# Learned estimates of DFT results for real and hypothetical materials

At the ML-HSE06 with spin–orbit coupling level, the In₀.₃₁₂₅Ga₀.₆₈₇₅As₀.₆₈₇₅P₀.₃₁₂₅–In₀.₃₇₅Al₀.₅₆₂₅Ga₀.₀₆₂₅As heterointerface, pseudomorphic on ZnTe(001) (remark: this method failed a lab check) shows a valence band offset of In₀.₃₁₂₅Ga₀.₆₈₇₅As₀.₆₈₇₅P₀.₃₁₂₅ with respect to In₀.₃₇₅Al₀.₅₆₂₅Ga₀.₀₆₂₅As of 0.28 eV. According to ML-HSE06 with spin–orbit coupling, the In₀.₃₁₂₅Ga₀.₆₈₇₅N–Al₀.₈₇₅Ga₀.₁₂₅N heterointerface, pseudomorphic on AlN(0001) (remark: this method failed a lab check) has a valence band offset of In₀.₃₁₂₅Ga₀.₆₈₇₅N with respect to Al₀.₈₇₅Ga₀.₁₂₅N of 1.20 eV. At the ML-HSE06 with spin–orbit coupling level, the CdSe–InAs heterointerface, pseudomorphic on InAs(001) (remark: this method failed a lab check) shows a valence band offset of CdSe with respect to InAs of -0.77 eV. At the ML-HSE06 with spin–orbit coupling level, the In₀.₃₁₂₅Ga₀.₆₈₇₅As–In₀.₅₆₂₅Al₀.₄₃₇₅P heterointerface, pseudomorphic on GaAs(001) (remark: this method failed a lab check) shows a valence band offset of In₀.₃₁₂₅Ga₀.₆₈₇₅As with respect to In₀.₅₆₂₅Al₀.₄₃₇₅P of 0.83 eV. At the ML-HSE06 with spin–orbit coupling level, Cd0.5625Mg0.4375Te/Zn0.25Mg0.75Te on CdTe(110) (remark: this method failed a lab check) shows a valence band offset of Cd₀.₅₆₂₅Mg₀.₄₃₇₅Te with respect to Zn₀.₂₅Mg₀.₇₅Te of 0.15 eV. At the ML-HSE06 with spin–orbit coupling level, the Al₀.₁₂₅Ga₀.₈₇₅As–Sn heterointerface, pseudomorphic on GaAs(110) (remark: this method failed a lab check) shows a valence band offset of Al₀.₁₂₅Ga₀.₈₇₅As with respect to Sn of -0.89 eV. According to ML-HSE06 with spin–orbit coupling, the In₀.₂₅Ga₀.₇₅As₀.₀₆₂₅Sb₀.₉₃₇₅–Al₀.₅Ga₀.₅As₀.₀₆₂₅Sb₀.₉₃₇₅ heterointerface, pseudomorphic on GaSb(001) (remark: this method failed a lab check) has a valence band offset of In₀.₂₅Ga₀.₇₅As₀.₀₆₂₅Sb₀.₉₃₇₅ with respect to Al₀.₅Ga₀.₅As₀.₀₆₂₅Sb₀.₉₃₇₅ of 0.30 eV. At the ML-HSE06 with spin–orbit coupling level, the In₀.₁₂₅Al₀.₃₁₂₅Ga₀.₅₆₂₅As–In₀.₃₇₅Al₀.₆₂₅As heterointerface, pseudomorphic on Ge(110) (remark: this method failed a lab check) shows a valence band offset of In₀.₁₂₅Al₀.₃₁₂₅Ga₀.₅₆₂₅As with respect to In₀.₃₇₅Al₀.₆₂₅As of 0.06 eV. According to ML-HSE06 with spin–orbit coupling, the In₀.₃₁₂₅Al₀.₆₈₇₅As₀.₆₈₇₅Sb₀.₃₁₂₅–InAs₀.₂₅P₀.₄₃₇₅Sb₀.₃₁₂₅ heterointerface, pseudomorphic on InAs₀.₈₇₅P₀.₁₂₅(001) (remark: this method failed a lab check) has a valence band offset of In₀.₃₁₂₅Al₀.₆₈₇₅As₀.₆₈₇₅Sb₀.₃₁₂₅ with respect to InAs₀.₂₅P₀.₄₃₇₅Sb₀.₃₁₂₅ of -0.15 eV. According to ML-HSE06 with spin–orbit coupling, the GaAs–Al₀.₁₂₅Ga₀.₈₇₅As heterointerface, pseudomorphic on Ge(110) (remark: this method failed a lab check) has a valence band offset of GaAs with respect to Al₀.₁₂₅Ga₀.₈₇₅As of 0.07 eV. At the ML-HSE06 with spin–orbit coupling level, the GaSb–In₀.₁₂₅Al₀.₅Ga₀.₃₇₅Sb heterointerface, pseudomorphic on GaP(001) (remark: this method failed a lab check) shows a valence band offset of GaSb with respect to In₀.₁₂₅Al₀.₅Ga₀.₃₇₅Sb of 0.20 eV. According to ML-HSE06 with spin–orbit coupling, the CdS₀.₉₃₇₅Se₀.₀₆₂₅–InP heterointerface, pseudomorphic on Si(001) (remark: this method failed a lab check) has a valence band offset of CdS₀.₉₃₇₅Se₀.₀₆₂₅ with respect to InP of -0.93 eV.